Estimates for ideal, clean interfaces

[ML-estimated r2SCAN+rVV10] Pnma PdSi(011) on I4/mmm K2HgO2(110) (remark: this method failed a lab check: work of separation): work per unit area to separate the interface into two free surfaces = 2.08 J/m2
[ML-estimated r2SCAN+rVV10] cubic CoSi (100) deposited on chalcopyrite MgGeAs₂ (001) (remark: this method failed a lab check: work of separation): work per unit area to separate the interface into two free surfaces = 2.05 J/m2
[ML-estimated r2SCAN+rVV10] La (001)/WSi-terminated W₅Si₃ (110) (remark: this method has passed no lab check, and failed one on pairs that react): reversible work per unit area to separate the interface into two free surfaces = 3.02 J/m2
[ML-estimated r2SCAN+rVV10] α-Al (100) deposited on tetragonal ZnGeP₂ (110) (remark: this method failed a lab check: work of separation): work per unit area to separate the interface into two free surfaces = 1.28 J/m2
[ML-estimated r2SCAN+rVV10] cubic Ge (110) deposited on tetragonal BaSrTi₂O₆ (100) [perovskite (110)]: work per unit area to separate the interface into two free surfaces = 1.23 J/m2
[ML-estimated r2SCAN+rVV10] tetragonal Ta₂Ni (110) deposited on L12 ThRh₃ (100): work per unit area to separate the interface into two free surfaces = 5.97 J/m2
[ML-estimated r2SCAN+rVV10] hexagonal AuSn (10-10) deposited on β-ThCl₄ (101) (remark: this method failed a lab check: work of separation): work per unit area to separate the interface into two free surfaces = 0.29 J/m2
[ML-estimated r2SCAN+rVV10] Im-3m Mo(110) on Fm-3m BaSe(100) (remark: this method failed a lab check: work of separation): work per unit area to separate the interface into two free surfaces = 1.17 J/m2
[ML-estimated r2SCAN+rVV10] cubic ZrRu (110) deposited on FeSi-type PdGa (100): work per unit area to separate the interface into two free surfaces = 3.21 J/m2
[ML-estimated r2SCAN+rVV10] orthorhombic BaPd (010) deposited on yellow TlI (001) (remark: this method failed a lab check: work of separation): work per unit area to separate the interface into two free surfaces = 0.72 J/m2
[ML-estimated r2SCAN+rVV10] Hf (0001)/CaTiO₃ (001) (remark: this method failed a lab check: a work of adhesion's change between two substrates): reversible work per unit area to separate the interface into two free surfaces = 2.46 J/m2
[ML-estimated r2SCAN+rVV10] Pm-3m YPd3(110) on P21/m Ta2Se3(10-1): work per unit area to separate the interface into two free surfaces = 1.55 J/m2
[ML-estimated r2SCAN+rVV10] cubic CoAl (110) deposited on zircon-type YVO₄ (100) (remark: this method failed a lab check: work of separation): work per unit area to separate the interface into two free surfaces = 1 J/m2
[ML-estimated r2SCAN+rVV10] I41/amd MoB(001) on P21/m Pt6Si5(001): work per unit area to separate the interface into two free surfaces = 3.57 J/m2
[ML-estimated r2SCAN+rVV10] hexagonal Zr₅Al₃C (10-10) deposited on hexagonal Zr (10-11): work per unit area to separate the interface into two free surfaces = 3.23 J/m2
[ML-estimated r2SCAN+rVV10] cubic LaNi₂ (100) deposited on hexagonal AlN (11-20) (remark: this method failed a lab check: work of separation): work per unit area to separate the interface into two free surfaces = 2.28 J/m2